Predictions of a model fitted to DFT for known or invented materials (not simulated directly)

amorphous Si70C18Ba12 oxide / ML-r2SCAN with HSE06's shift (remark: a learned potential made the glass; this method failed a lab check) / predicted optical band gap (Tauc): 6.63 eV